ML-r²SCAN+rVV10 with HSE06 band edges gives a Pd13Te3(100) (Fd-3m)/CaCrO4(100) (I4_1/amd) stack (remark: this method failed a lab check) an E_c − E_F at the interface of 0.28 eV.
ML-r²SCAN with HSE06 band edges gives a Si-on-Al substitution in aluminium arsenide (AlAs) (F-43m) (remark: further charges may be stable) a donor level (0/+) above E_v of 2.00 eV.
ML-HSE06 gives a Hf-on-Mo substitution in MoTmO4F (C2/m) (remark: further charges may be stable; 4f levels left out) an acceptor level (-/0) above E_v of 2.19 eV.
ML-r²SCAN+rVV10 predicts that a-Zn0.53Si0.39B0.08O1.43 (remark: a learned potential made the glass) has a mass density of 3.75 g/cm3.
ML-RPBE predicts that ZrPdO3 (11-20) (R-3) has an adsorption energy of CO calculated with the RPBE functional of -0.94 eV.
ML-r²SCAN and HSE06 predicts that Te3HgF6 (P2_1/c) has a static relative permittivity of 12.5.
ML-r²SCAN+rVV10 predicts that P4/mmm TiAlN2(001) [rock salt (100)] on Pmn21 Cu2CdSiSe4(010) (remark: this method failed a lab check) has a work of interfacial separation of 1.09 J m⁻².
an ML model of a learned potential gives a-Si0.45Mg0.45Ta0.1O1.6 a mass density of 3.32 g/cm3.
ML-HSE06 predicts that a Co-on-Dy substitution in ZnDy2S4 (Pnma) (remark: further charges may be stable; 4f levels left out) has a donor level (0/+) above E_v of 0.11 eV.
ML-r²SCAN with HSE06's shift gives amorphous Ge66Sb13S10Se11 (remark: a learned potential made the glass; this method failed a lab check) an estimated optical band gap (Tauc) of 0.37 eV.
ML-r2SCAN predicts that Pd9Ni9Mg4Ce2 (I4/mmm) has a shear modulus of 55 GPa.
ML-r2SCAN predicts that Mg8CaSr7Ge16O48 (P4_2/nmc) has a heat of formation of -2.42 eV atom⁻¹.
ML-r2SCAN predicts that RbKSe3 (010) (P2_1/c) has a surface formation energy of 0.20 J m⁻².
ML-r²SCAN+rVV10 gives Nd2Te16Se11 (10-11) (R32) a surface formation energy of 0.29 J m⁻².
ML-r²SCAN+rVV10 predicts that GaBa2GeAs (P2_1/m) has a bulk modulus B_0 of 31.9 GPa.
ML-HSE06 gives amorphous Al54Sr32Mn14 oxynitride with 35% N (remark: a learned potential made the glass) an estimated E_g (with band tails) of 3.30 eV.